Approximate values: calculated results with some random noise added.

Our approximate PBE0 estimate of the trap level Et − Ev (1-/2-) for a C–vacancy defect pair (CO–VO) in alpha-quartz O2Si (P3221, no. 154) (remark: C_O–v_O(-1) has rearranged away from the named sites; C_O–v_O(-2) has rearranged away from the named sites) is about 6.0 eV.
For the trap level Et − Ev (0/1-) of a Ga–Si defect pair (GaHf–SiHf) in ordered Hf0.5Zr0.5O2 (Pc, no. 7, ordered alloy structure), approximate HSE06 yields about 0.87 eV.
For the trap level Et − Ev (2+/1+) for a C–C defect pair (CB–CB) in BN (F-43m, no. 216), the approximate HSE06 value is 4.39 eV.
Applied to Mg replacing Si (MgSi) in β-N4Si3 (P63/m, no. 176), approximate r²SCAN gives the trap level Et − Ev (1-/2-) as 0.98 eV.
The table lists the approximate r²SCAN trap level Et − Ev (1+/0) for Mg on Al's site next to N on O's site in α-Al2O3 (R-3c) as 0.61 eV.
Estimated trap level Et − Ev (1-/2-) for a Zr–vacancy defect pair (ZrHf–VO) in monoclinic HfO2 (approximate PBE0): about 6.06 eV.
For Ga replacing Al (GaAl) in theta-Al2O3 (remark: at or just beyond a band edge in HSE06), approximate PBE0 gives the trap level Et − Ev (0/1-) as about 7.6 eV.
Result for C on N's site next to Mg on Ga's site in wurtzite GaN (P63mc), approximate HSE06 level, trap level Et − Ev (1-/2-): 2.2 eV.
Density functional theory with approximate HSE06 puts the trap level Et − Ev (1+/1-) for F replacing O (FO) in zircon (O4SiZr) (remark: the host may rearrange around F_O(-1)) at 5.35 eV.
Using approximate PBE0, we find that the trap level Et − Ev (1+/1-) for a C–H defect pair (C_{O}–H_{i}) in monoclinic O2Zr (P21/c, no. 14) is 3.62 eV.
